Calculated results with some random noise added

At the approximate HSE06 level, La on Hf's site next to Y on Hf's site in ferroelectric orthorhombic HfO2 shows a stabilization energy of the pair in La_Hf(-1) + Y_Hf(-1) → La_Hf–Y_Hf(-2) of -0.31 eV. According to approximate HSE06, the P-on-N substitution in the first coordination shell of the V_N defect in wurtzite GaN has a binding energy (positive if they attract) (P_N(0) + v_N(-1) → P_N–v_N(-1)) of 1.2 eV. According to approximate HSE06, the O_C-Si_C complex in 4H-SiC has a binding energy with pair and constituents neutral of 1.86 eV.